Properties predicted by machine learning for materials that may not exist:

At the ML-DFT (r2SCAN) level, SnAu₂Th (Pnnm) shows an elastic constant (C44) of 32.9 GPa. According to ML-DFT (r2SCAN), RhCr₄Sc (F-43m) has an elastic constant (C44) of 77.6 GPa. At the ML-r2SCAN+rVV10 level, U₃Sn₆P₁₅Pb₃S₂₀ (R3) shows an elastic constant (C44) of 17.3 GPa. At the ML-DFT (r2SCAN) level, AuYbSi (Imm2) shows an elastic constant (C44) of 59.0 GPa. At the ML-DFT (r2SCAN) level, SnNi₃Zr₂ (R-3m) shows an elastic constant (C44) of 63.3 GPa. At the ML-r2SCAN+U level, NbSrGe₂O₈ (P-3m1) shows an elastic constant (C44) of 26.2 GPa. According to ML-r2SCAN+rVV10, InNp3Te4 (P4/mmm) has an elastic constant (C44) of 11.2 GPa. According to ML-DFT (r2SCAN), Ir₄LaSrGe₄ (P4/mmm) has an elastic constant (C44) of 79.7 GPa. According to ML-DFT (r2SCAN), Au₅Co₆Fe₂La₂ (Cmmm) has an elastic constant (C44) of 42.6 GPa. According to ML-r2SCAN+rVV10, SnAg₂Se₂S (Cmc2₁) has an elastic constant (C44) of 8.4 GPa. According to ML-r2SCAN+U, PuU₃Cs₂O₁₂ (R-3m) has an elastic constant (C44) of 34.7 GPa. According to ML-DFT (r2SCAN), Ru₅NbY₂Si₂ (P4/mbm) has an elastic constant (C44) of 91.5 GPa.